Approximate values from a learned model for possibly hypothetical materials (not calculations):

crystal & space group & method & estimated band gap [eV] \\
\hline
GaTiSbO6 & P42nm & ML-r2SCAN+rVV10 & 2.23 \\
Pt$_{4}$RuIrZn$_{6}$ThLi & No. 186 & ML-DFT-r2SCAN & 0.00 \\
Au$_{8}$ScAs$_{3}$ & No. 160 & ML-DFT-r2SCAN & 0.00 \\
CoZnGe & P42/mmc & ML-DFT-r2SCAN & 0.00 \\
Pd$_{2}$YS$_{6}$ & No. 148 & ML-r2SCAN+rVV10 & 0.00 \\
Ca$_{6}$CuBa & No. 123 & ML-DFT-r2SCAN & 0.00 \\
Hg$_{6}$Mg$_{2}$Ca & No. 164 & ML-DFT-r2SCAN & 0.00 \\
CuCaK$_{2}$H$_{5}$ & No. 161 & ML-DFT-r2SCAN & 2.63 \\
Pd$_{3}$Si & No. 63 & ML-DFT-r2SCAN & 0.00 \\
Cd$_{15}$O$_{14}$ & No. 69 & ML-optB86b-vdW & 0.00 \\
LiVGa2 & P4/mmm & ML-DFT-r2SCAN & 0.00 \\
Pt$_{7}$MgGe$_{2}$ & No. 139 & ML-DFT-r2SCAN & 0.00 \\